Rough figures, taken from calculations and perturbed at random

crystal & space group & system & method & result \\
\hline
Co & P63/mmc & vacancy-mediated Sn diffusion, hcp, on Co's site, paired with a vacancy of Co & approximate r2SCAN & migration barrier (in all three dimensions) 1.25 eV \\
rutile GeO2 & - & vacancy-mediated Si_Ge (V_Ge partner) carrying total charge -4 & approximate r2SCAN & migration barrier (along [0 0 1]) 2.74 eV \\